| Compound | Theory | Valence band offset E_v(film) − E_v(substrate) [eV] |
|---|---|---|
| trigonal HfS2(0001)/cubic BaS(100) heterojunction | ML-r2SCAN+rVV10 with HSE06 band edges | -1.06 |
| hexagonal ZnO(0001)A/cubic Mg3NF3(100) heterojunction | ML-r2SCAN+rVV10 with HSE06 band edges | -0.17 |